Crystal & Space group & System & Method & Remark & Result \\
\hline
ordered In0.5Ga3.5Sn & Cmmm & - & ML-r2SCAN meta-GGA & - & plasma frequency 6.7 eV \\
GST124(0001) (R-3m) with a molybdenum dioxide (100) (P2_1/c) overlayer & - & - & ML-r2SCAN+rVV10 with HSE06 band edges & this method failed a lab check & electron barrier -0.1 eV \\
MgNbAgO4 & R3c & - & ML-QSGW & - & estimated band gap 5.5 eV \\
In0.5Al0.5As0.3125Sb0.6875–indium phosphide heterointerface (substrate: InAs(110)) & - & - & ML-HSE06+SOC & this method failed a lab check & hole barrier from the first layer into the second 0.7 eV \\
ZrPdSi & P2_1/m & - & ML-HSE06 hybrid DFT & - & estimated band gap 0.0 eV \\
75.3SiO2–17.6B2O3–7.1ZnO glass (mol%) & - & - & ML-r2SCAN meta-GGA & a learned potential made the glass & static dielectric constant 4.0 \\
ZrPdMg & P-62m & (10-11) surface & ML-r2SCAN meta-GGA & - & surface energy 1.5 J/m2 \\
Ta2Te3 & C2/c & - & ML-r2SCAN meta-GGA & - & plasma frequency 1.5 eV \\
BiZrTaO6 & P4_2nm & - & ML-r2SCAN+U and HSE06 & - & static dielectric constant 54 \\
SrMn2B6 & Immm & (103) facet & ML-r2SCAN meta-GGA & - & work function 3.7 eV \\
Al with Sn in solid solution (900 K) & - & - & ML-r2SCAN meta-GGA & - & free energy of segregation to grain boundaries -0.6 eV \\
Pa-3 PdAs2(110) on C2/m BiSe2(100) & - & - & ML-r2SCAN+rVV10 with HSE06 band edges & this method failed a lab check & electron barrier 0.5 eV \\
Y5AgBi3 & P6_3/mcm & - & ML-r2SCAN meta-GGA & - & formation energy -0.8 eV/atom \\
MgZn11Al & C2/m & (001) facet & ML-r2SCAN meta-GGA & - & surface energy 0.7 J/m2 \\
SrTi0.75Ge0.25O3–KTa0.75Nb0.25O3 heterointerface (substrate: K0.5Ag0.5NbO3(001)) & - & - & an ML model of a dielectric-dependent hybrid+SOC & this method failed a lab check & electron barrier from the first layer into the second -0.3 eV \\
CaB2H8 & C2 & - & ML-r2SCAN meta-GGA & - & mean electron effective mass 0.9 m_e \\
AgSn2(AsO4)3 & R-3c & (01-12) facet, from the bulk band edges & ML-HSE06 hybrid DFT & - & ionization energy 8.8 eV \\
Mg3Ag2Sc2O5S2 & I4/mmm & - & ML-HSE06 hybrid DFT & - & estimated band gap 2.4 eV \\
SrSnGeO5 & C2/c & - & ML-r2SCAN meta-GGA & - & static dielectric constant 12 \\
AgBi5Ta4O18 & Cm & - & ML-r2SCAN meta-GGA & - & mean electron effective mass 1.0 m_e \\
C14H13N3O7 & Pmn2_1 & - & ML-r2SCAN+rVV10 & - & mean electron effective mass 8 m_e \\
Zr5Te6 & P-3m1 & - & ML-r2SCAN+rVV10 & - & shear modulus 46 GPa \\
Ag3USe4 & P-43m & Ag vacancy & ML-r2SCAN with HSE06 band edges & further charges may be stable & transition level above valence band (0/-1) 0.1 eV \\
Sr8Mn2P & C2/m & - & ML-r2SCAN+rVV10 & - & plasma frequency 1.3 eV \\